Estimates from a network trained on simulations for materials that may not exist (not first-principles results).

When P(i) in C18H14N2O4S in P-1 is calculated with an ML model of the study of a defect (r²SCAN, against HSE06's band edges) (remark: further charges may be stable), the defect formation energy E_f (EF at midgap, most favorable chemical potentials) is 4.8 eV.
When Sn3Te4 in R-3m is calculated with ML-DFT-r2SCAN, the formation energy from the elements is -0.2 eV/atom.
We ran ML-r²SCAN+rVV10 on double-layer TaS3 (remark: this method failed a lab check) and found that its work of separation is 0.34 J/m2.
We ran ML-DFT-HSE06 on K6MnFeHS5N in P1 and found that its predicted energy band gap is 2.4 eV.
When ML ZrS3/Rh(111) is calculated with ML-r²SCAN+rVV10, the work of separation without relaxation is 2.6 J/m2.
We ran ML-r²SCAN with HSE06 band edges on a film of Ni3Ge on ZnS(001) (remark: this method failed a lab check) and found that its Schottky barrier to the conduction band is 1.4 eV.
We ran ML-DFT-r2SCAN on HfZr5P6 in C2 and found that its shear modulus of elasticity is 84 GPa.
When Eu4GdSe5 in I4/mmm is calculated with ML-DFT-r2SCAN, the compression modulus is 53 GPa.
When amorphous Ga6Si9Te85 is calculated with ML-DFT-HSE06 (remark: a learned potential made the glass), the predicted Eg excluding tail states is 1.3 eV.
When CsCuTcMo3O14 in P21/c is calculated with ML-r²SCAN+U and HSE06, the static relative permittivity is 8.
When CaTi4O8 in R-3m is calculated with ML-DFT-HSE06, the high-frequency dielectric constant is 4.9.
When non-crystalline aluminum hafnium silicon oxynitride (Al0.49Hf0.35Si0.16O0.702N0.702) is calculated with ML-r²SCAN+rVV10 (remark: a learned potential made the glass), the gravimetric density is 5.9 g/cm3.
We ran ML-r²SCAN+rVV10 with HSE06 band edges on Se on Cl's site in MnCl2·6H2O in P321 (remark: further charges may be stable) and found that its acceptor level (0/-) above Ev is 2.5 eV.
When RbBaFe3F11 in P4/mmm is calculated with ML-r²SCAN+U, the predicted energy band gap is 0.1 eV.
We ran ML-DFT-r2SCAN on a Pb3Ca gate electrode on ZrO2 (remark: a learned potential made the glass) and found that its ideal work of separation with unrelaxed surfaces is 1.5 J/m2.
When amorphous Ge59Ta41 oxynitride with 35% N is calculated with ML-DFT-r2SCAN (remark: a learned potential made the glass), the per-atom formation energy is -1.8 eV/atom.
We ran ML-DFT-r2SCAN on Sc2SiSe(100) in I41/amd and found that its vacuum work function is 4.1 eV.
We ran ML-r²SCAN+rVV10 with HSE06 band edges on Fddd BaAu2P4(001) on Pnma MoO3(100) and found that its Ev(BaAu2P4) - Ev(MoO3) is 2.8 eV.
When Ca2La2Si in Amm2 is calculated with ML-r²SCAN+rVV10, the predicted energy band gap is 0.0 eV.
When Au6SnWSe8(112) in P-4m2 is calculated with ML-DFT-r2SCAN, the γ_surf is 0.2 J/m2.
We ran ML-r²SCAN+rVV10 on ML GeSe/NiSi2(110) and found that its work of separation without relaxation is 0.7 J/m2.
We ran ML-DFT-HSE06 on amorphous Si42Y40Ir18 oxynitride with 6% N (remark: a learned potential made the glass) and found that its predicted gap with tail states is 4.3 eV.
When PdAl2O4 in I-42d is calculated with ML-r²SCAN+U, the predicted energy band gap is 1.5 eV.
We ran an ML model of a learned potential on non-crystalline As0.53S0.41Ga0.06 and found that its specific mass is 3.6 g/cm3.